diantimony trisulfide in Pnma, no. 62 by ML-r²SCAN+rVV10 → hole mass 1.1 m_e
MnBaSe2 in P21/c, no. 14 by ML-r²SCAN+rVV10 → hole mass 2.4 m_e